Estimates, from a fitted model

# ML-estimated thermal conductivity k [W/(m K)]; ML-estimated energy of formation [eV per atom]
palladium platinum selenide Pd0.9Pt0.1Se2: 7.0 -0.29
rubidium thallium selenide RbTl5Se3: 0.382 -0.52
NaInB2O5: 3.75 -2.40
SOs2As2: 7.4 -0.29
lithium titanium molybdenum oxide Li2TiMoO6: 2.84 -2.54
rubidium iron oxide Rb6Fe4O9: 2.67 -1.75
ZnSiP0.76As1.24: 10.8 -0.32
GaAuOBr4: 0.71 -0.73